Machine-learning estimates for known or invented materials (not first-principles results)

At the ML-r2SCAN with HSE06 band edges level, chlorine at the oxygen position in Cs2Ti6O13 (C2/m, #12) (under the most favorable growth conditions for the defect) (remark: further charges may be stable) shows a defect formation energy at mid-gap of 0.31 eV. According to ML-r2SCAN+rVV10, the KCl(110) (rock salt structure)–AgMg(110) interface (remark: this method failed a lab check) has a work of separation W_sep of 0.37 J/m^2. According to ML-DFT-r2SCAN, Zr2Pd2In (P4_2/mnm, #136) has an E_f of -0.72 eV per atom. According to ML-r2SCAN+rVV10, Pnnm FeP2(101) on Pnma LaRhO3(001) (remark: this method failed a lab check) has a work of separation W_sep of 2.85 J/m^2. According to ML-r2SCAN with HSE06's shift, amorphous Hf60Fe21Si19 oxide (remark: a learned potential made the glass; this method failed a lab check) has a predicted Tauc optical gap of 4.56 eV. At the ML-DFT-PBEsol level, the LaZn3Si (001) surface (I4mm, #107) shows a work function Φ of 3.07 eV. According to ML-DFT-r2SCAN, SmGa2As2 (I4/mmm, #139) (remark: 4f levels left out) has a predicted band gap of 0.00 eV. According to ML-DFT-r2SCAN, the c-BN(001)–MoNi3 interface has an energy per unit interface area of 4.19 J/m^2.